# Properties predicted by machine learning for possibly hypothetical materials (not calculations)

When the Au(111)/Al-ended Nb₂AlC(0001) interface is calculated with ML-r2SCAN+rVV10 (remark: this method failed a lab check), the work of separation is 3.3 J/m².

We ran ML-r2SCAN with HSE06 band edges on O vacancy in Fe2SeO6 (P1) (in the growth that favours it most) (remark: further charges may be stable) and found that its formation energy with Fermi level in mid gap is 1.3 eV.

We ran an ML model of a dielectric-dependent hybrid + SOC on the junction between LaInO₃ and LaLuO₃, pseudomorphic on Ba₀.₅Pb₀.₅SnO₃(001) (remark: this method failed a lab check) and found that its electron barrier from the first layer into the second is 2.0 eV.

When CuCa₂LaIr₄ (P6₃) is calculated with ML-r2SCAN+rVV10 (remark: without LO-TO splitting), the highest zone-center phonon is 261 cm-1.

When ArMg₇Al₇B₇Se₃₀ (P1̄) is calculated with ML-hybrid DFT (HSE06), the electronic permittivity is 5.5.

We ran ML-r2SCAN+rVV10 with HSE06 band edges on a Mg₂PN₃(100)/YScO₃(001) junction and found that its valence offset (film less substrate) is 1.6 eV.

We ran ML-hybrid DFT (HSE06) on Zr incorporated on the La sublattice (ZrLa) in GaLaN₂ (I4̄2d) (remark: further charges may be stable) and found that its transition level above valence band (+1/0) is 2.7 eV.

When a-Si₀.₉₇Ti₀.₀₃O₁.₅₅₆N₀.₂₉₆ is calculated with ML-DFT (r2SCAN) (remark: a learned potential made the glass), the formation energy is -2.6 eV/atom.